# A fitted model's guesses for materials that may not exist (not first-principles results)

(Sc,Th)Ox-inserted amorphous SiO2/HfO2 (inserted cations: 75% Sc, 25% Th) by ML-r2SCAN (remark: a learned potential made the glass; this method failed a lab check; the HfO2 is largely crystalline) → shift in threshold voltage -0.186 V
(Lu,P)Ox-inserted amorphous SiO2/HfO2 (inserted cations: 75% Lu, 25% P) by ML-r2SCAN (remark: a learned potential made the glass; this method failed a lab check; the HfO2 is largely crystalline) → shift in threshold voltage -0.247 V
(Tm,W)Ox-inserted amorphous SiO2/HfO2 (inserted cations: 50% Tm, 50% W) by ML-r2SCAN (remark: a learned potential made the glass; this method failed a lab check; the HfO2 is largely crystalline) → shift in threshold voltage -0.120 V
(Pr,V)Ox-inserted amorphous SiO2/HfO2 (inserted cations: 75% Pr, 25% V) by ML-r2SCAN (remark: a learned potential made the glass; this method failed a lab check; the HfO2 is largely crystalline) → shift in threshold voltage -0.464 V
(Ba,Ti)Ox-inserted amorphous SiO2/HfO2 (inserted cations: 75% Ba, 25% Ti) by ML-r2SCAN (remark: a learned potential made the glass; this method failed a lab check; the HfO2 is largely crystalline) → shift in threshold voltage -1.120 V
(Cs,Zr)Ox-inserted amorphous SiO2/HfO2 (inserted cations: 50% Cs, 50% Zr) by ML-r2SCAN (remark: a learned potential made the glass; this method failed a lab check; the HfO2 is largely crystalline) → shift in threshold voltage -1.140 V
(Ca,V)Ox-inserted amorphous SiO2/HfO2 (inserted cations: 50% Ca, 50% V) by ML-r2SCAN (remark: a learned potential made the glass; this method failed a lab check; the HfO2 is largely crystalline) → shift in threshold voltage -0.462 V
(Ga,La)Ox-inserted amorphous SiO2/HfO2 (inserted cations: 75% Ga, 25% La) by ML-r2SCAN (remark: a learned potential made the glass; this method failed a lab check; the HfO2 is largely crystalline) → shift in threshold voltage -0.154 V
(Nd,Dy)Ox-inserted amorphous SiO2/HfO2 (inserted cations: 50% Nd, 50% Dy) by ML-r2SCAN (remark: a learned potential made the glass; this method failed a lab check; the HfO2 is largely crystalline) → shift in threshold voltage -0.494 V
(Te,Li)Ox-inserted amorphous SiO2/HfO2 (inserted cations: 75% Te, 25% Li) by ML-r2SCAN (remark: a learned potential made the glass; this method failed a lab check; the HfO2 is largely crystalline) → shift in threshold voltage -0.967 V
amorphous SiO2/HfO2 with an oxide layer of Ce, at 3.6×10¹⁴ cations/cm² by ML-r2SCAN (remark: a learned potential made the glass; this method failed a lab check; the HfO2 is largely crystalline) → shift in threshold voltage -0.486 V
(Rb,V)Ox-inserted amorphous SiO2/HfO2 (inserted cations: 50% Rb, 50% V) by ML-r2SCAN (remark: a learned potential made the glass; this method failed a lab check; the HfO2 is largely crystalline) → shift in threshold voltage -1.223 V
(Al,Pa)Ox-inserted amorphous SiO2/HfO2 (inserted cations: 50% Al, 50% Pa) by ML-r2SCAN (remark: a learned potential made the glass; this method failed a lab check; the HfO2 is largely crystalline) → shift in threshold voltage -0.006 V
(Bi,Eu)Ox-inserted amorphous SiO2/HfO2 (inserted cations: 75% Bi, 25% Eu) by ML-r2SCAN (remark: a learned potential made the glass; this method failed a lab check; the HfO2 is largely crystalline) → shift in threshold voltage -0.700 V
(Ba,P)Ox-inserted amorphous SiO2/HfO2 (inserted cations: 75% Ba, 25% P) by ML-r2SCAN (remark: a learned potential made the glass; this method failed a lab check; the HfO2 is largely crystalline) → shift in threshold voltage -1.179 V
amorphous SiO2/HfO2 with a dipole layer of B oxide (3.6×10¹⁴ cations/cm²) by ML-r2SCAN (remark: a learned potential made the glass; this method failed a lab check; the HfO2 is largely crystalline) → shift in threshold voltage -0.140 V